{"compound": "monoclinic Sc₂Na₂TeS₆", "space_group": "C2/m, #12", "method": "ML-DFT-r2SCAN", "effective mass (holes) [m₀]": 1.12}
{"compound": "In0.1875Al0.5Ga0.3125As0.4375Sb0.5625/In0.1875Al0.8125As0.125Sb0.875 on InP(001)", "method": "ML-HSE06 + spin-orbit coupling", "remark": "this method failed a lab check", "valence band offset E_v(first layer) − E_v(second layer) [eV]": -0.18}
{"compound": "orthorhombic Zn₃Au₂Ba", "space_group": "Cmcm, #63", "system": "neutral V_Ba defect, Ba-rich", "method": "ML-r2SCAN+rVV10", "ΔE_f [eV]": 2.90}
{"compound": "a-Sn₂₃.₈Si₁₀.₅Hf₁.₈O₄₇.₃N₁₆.₆", "method": "ML-r2SCAN+rVV10", "remark": "a learned potential made the glass", "energy of formation ΔE_f [eV/atom]": -1.78}
{"compound": "AlAs₀.₅P₀.₃₁₂₅Sb₀.₁₈₇₅/In₀.₂₅Al₀.₃₇₅Ga₀.₃₇₅P heterostructure on Al₀.₂₅Ga₀.₇₅P(110)", "method": "ML-HSE06 + spin-orbit coupling", "remark": "this method failed a lab check", "conduction band offset E_c(second layer) − E_c(first layer) [eV]": 0.41}
{"compound": "Pb(111) on top of Pt₂Si(101) (ThH2 structure)", "method": "ML-r2SCAN+rVV10", "remark": "this method failed a lab check", "work of separation [J/m2]": 1.72}
{"compound": "orthorhombic HgAg₄GaMn₅", "space_group": "Cmcm, #63", "method": "ML-DFT-r2SCAN", "predicted band gap [eV]": 0.00}
{"compound": "hexagonal Mn₂Na₂O₃", "space_group": "P-6m2, #187", "method": "ML-r2SCAN+U", "bulk modulus [GPa]": 88}
{"compound": "orthorhombic PaOF₃", "space_group": "P2₁2₁2₁, #19", "system": "(010) slab, from the bulk band edges", "method": "ML-r2SCAN+rVV10", "E_vac − E_VBM [eV]": 9.34}
{"compound": "orthorhombic ZnAu₆Mn", "space_group": "Cmce, #64", "system": "(223) slab", "method": "ML-DFT-r2SCAN", "E_vac − E_F [eV]": 4.83}
{"compound": "ZnGeO3", "space_group": "R-3", "system": "(11-23) surface", "method": "ML-RPBE", "DFT-RPBE NH adsorption energy [eV]": 1.84}
{"compound": "tetragonal Pd₄Zr₂HfSb₄", "space_group": "I-42m, #121", "method": "ML-DFT-r2SCAN", "direction-averaged phonon thermal conductivity of the isotopically pure crystal at room temperature from the Boltzmann transport equation with r2SCAN [W m-1 K-1]": 7.6}
{"compound": "cubic Al₃Hf₃B₂C", "space_group": "Pm-3m, #221", "system": "(110) slab", "method": "an ML model of the study of adsorption in HSE06 (starting from r2SCAN's structures)", "DFT-HSE06 adsorption energy of atomic hydrogen [eV]": -1.01}
{"compound": "trigonal GeO₂(10-11)/ThOS(001) heterointerface", "method": "ML-r2SCAN+rVV10 with HSE06 band edges", "valence band offset E_v(film) − E_v(substrate) [eV]": -2.50}
{"compound": "a-La-Si-Al-Ta-O (cation ratio La:Si:Al:Ta = 44:32:13:11)", "method": "an ML model of a learned potential", "specific mass [g/cc]": 5.05}
{"compound": "monoclinic Mg₂Ca₂As₃", "space_group": "C2/m, #12", "method": "ML-DFT-HSE06", "predicted band gap [eV]": 1.05}